Machine-learning estimates.

[ML-r2SCAN with HSE06's shift] a-B2O3–Nb2O5–Al2O3 (65 mol% B2O3, 27 mol% Nb2O5, 8 mol% Al2O3) (remark: a learned potential made the glass; this method failed a lab check): predicted optical band gap E_g from the Tauc plot = 4.60 eV
[ML-PBE0] monoclinic CdSr15O4F24 in Cm: predicted bandgap = 5.51 eV
[ML-r2SCAN+rVV10] alpha-Tl2Te2O5, Te/Tl site exchange, charge: 0: formation energy of a pair of neighbouring anti-site defects = 1.24 eV
[ML-r2SCAN+rVV10] a-La2O3–HfO2–Ta2O5 (38.2 mol% La2O3, 52.9 mol% HfO2, 8.8 mol% Ta2O5) (remark: a learned potential made the glass): mass density ρ_m = 7.55 g cm⁻³
[ML-r2SCAN+rVV10] single-layer Bi2Te3 contacted by ZrSiTe: ideal work of separation (unrelaxed) = 0.27 J/m²
[ML-r²SCAN] YZr3Ti8N10 in C2/m, (001) surface: workfunction = 2.99 eV
[ML-r²SCAN] triclinic MgLa4RaF16 in P1: effective mass of a hole (m*_h) = 8.9 mₑ
[ML-r²SCAN] α-FeSi2/InAlAs2(001) stack: interfacial energy σ = 1.87 J/m²